Q: What does ML-r2SCAN meta-GGA give for Ac3 N1 S3 (space group #62) (at a temperature of 300 K)?
A: The lattice component of thermal diffusivity is 1.42 mm²/s.

Task: estimate the ML-r2SCAN+rVV10 result for Ag2 Al2 S3 Se1 (space group #5) (at a temperature of 300 K).
Answer: lattice component of thermal diffusivity 0.51 mm²/s

Q: What does ML-r2SCAN meta-GGA give for Ga2 Ge1 O5 (space group #62) (at a temperature of 300 K)?
A: The lattice component of thermal diffusivity is 2.26 mm²/s.

Q: What does ML-r2SCAN meta-GGA give for F3 Li1 Mg1 (space group #62) (at a temperature of 300 K)?
A: The lattice component of thermal diffusivity is 1.26 mm²/s.

Q: What does ML-r2SCAN meta-GGA give for Cl1 K1 O4 (space group #88) (at a temperature of 300 K)?
A: The lattice component of thermal diffusivity is 0.63 mm²/s.

Task: estimate the ML-r2SCAN meta-GGA result for Hg1 Rb4 S3 (space group #9) (at a temperature of 300 K).
Answer: lattice component of thermal diffusivity 0.44 mm²/s

Task: estimate the ML-r2SCAN meta-GGA result for Ba1 N3 Nb1 Sn1 (space group #5) (at a temperature of 300 K).
Answer: lattice component of thermal diffusivity 1.73 mm²/s

Q: What does ML-r2SCAN meta-GGA give for BeCdO2 (space group I-42d) (at 300 K)?
A: The lattice component of thermal diffusivity is 3.08 mm²/s.

Q: What does ML-r2SCAN meta-GGA give for Na3La9O3(LuO3)8 (space group P-62m) (at 300 K)?
A: The lattice component of thermal diffusivity is 1.29 mm²/s.

Q: What does ML-r2SCAN+U give for Co1 Ga3 O6 (space group #146) (at a temperature of 300 K)?
A: The lattice component of thermal diffusivity is 5.4 mm²/s.

Q: What does ML-r2SCAN meta-GGA give for Rb2Pm2CdSiS7 (space group P-1) (at 300 K)?
A: The lattice component of thermal diffusivity is 0.61 mm²/s.

Q: What does ML-r2SCAN+rVV10 give for Ge2 Hg1 Te4 (space group #82) (at a temperature of 300 K)?
A: The lattice component of thermal diffusivity is 0.67 mm²/s.

Task: estimate the ML-r2SCAN+U result for Cr1 Hg1 Rh1 S4 (space group #224) (at a temperature of 300 K).
Answer: lattice component of thermal diffusivity 3.26 mm²/s

Task: estimate the ML-r2SCAN meta-GGA result for In1 O6 Pd1 Ta1 (space group #102) (at a temperature of 300 K).
Answer: lattice component of thermal diffusivity 5.5 mm²/s

Task: estimate the ML-r2SCAN+U result for Cu1 Ir2 O8 P2 (space group #54) (at a temperature of 300 K).
Answer: lattice component of thermal diffusivity 3.28 mm²/s

Task: estimate the ML-r2SCAN+rVV10 result for K2 Li1 P1 (space group #63) (at a temperature of 300 K).
Answer: lattice component of thermal diffusivity 1.30 mm²/s

Q: What does ML-r2SCAN meta-GGA give for Cu1 N2 Ta1 (space group #122) (at a temperature of 300 K)?
A: The lattice component of thermal diffusivity is 2.64 mm²/s.

Q: What does ML-r2SCAN meta-GGA give for O6 Pb1 Sb1 Tl1 (space group #149) (at a temperature of 300 K)?
A: The lattice component of thermal diffusivity is 3.06 mm²/s.

Q: What does ML-r2SCAN meta-GGA give for K2Pt3S4 (space group Fmmm) (at 300 K)?
A: The lattice component of thermal diffusivity is 1.16 mm²/s.

Q: What does ML-r2SCAN+U give for Ni1 O6 Zn5 (space group #12) (at a temperature of 300 K)?
A: The lattice component of thermal diffusivity is 2.61 mm²/s.

Task: estimate the ML-r2SCAN meta-GGA result for La3 N1 O3 (space group #62) (at a temperature of 300 K).
Answer: lattice component of thermal diffusivity 1.44 mm²/s

Task: estimate the ML-r2SCAN meta-GGA result for N3 Nb1 Sr2 (space group #2) (at a temperature of 300 K).
Answer: lattice component of thermal diffusivity 1.58 mm²/s

Task: estimate the ML-r2SCAN meta-GGA result for K3VO2S2 (space group P21/c) (at 300 K).
Answer: lattice component of thermal diffusivity 0.53 mm²/s

Task: estimate the ML-r2SCAN meta-GGA result for Ba12Be17O29 (space group F-43m) (at 300 K).
Answer: lattice component of thermal diffusivity 0.81 mm²/s

Q: What does ML-r2SCAN meta-GGA give for Ba2Nb2OsXe5F28 (space group P-3m1) (at 300 K)?
A: The lattice component of thermal diffusivity is 0.329 mm²/s.

Q: What does ML-r2SCAN+U give for VTeF3 (space group P21/c) (at 300 K)?
A: The lattice component of thermal diffusivity is 0.77 mm²/s.

Task: estimate the ML-r2SCAN meta-GGA result for N3 W1 Y1 (space group #40) (at a temperature of 300 K).
Answer: lattice component of thermal diffusivity 2.91 mm²/s

Q: What does ML-r2SCAN meta-GGA give for K1 Np1 O8 S2 (space group #2) (at a temperature of 300 K)?
A: The lattice component of thermal diffusivity is 0.57 mm²/s.

Task: estimate the ML-r2SCAN+U result for Na3AlPOF (space group Imma) (at 300 K).
Answer: lattice component of thermal diffusivity 1.41 mm²/s

Q: What does ML-r2SCAN+rVV10 give for As1 Si1 (space group #12) (at a temperature of 300 K)?
A: The lattice component of thermal diffusivity is 16.1 mm²/s.

Q: What does ML-r2SCAN meta-GGA give for Cd1 O4 Y2 (space group #63) (at a temperature of 300 K)?
A: The lattice component of thermal diffusivity is 2.01 mm²/s.

Task: estimate the ML-r2SCAN meta-GGA result for Hf1 In2 O5 (space group #63) (at a temperature of 300 K).
Answer: lattice component of thermal diffusivity 3.74 mm²/s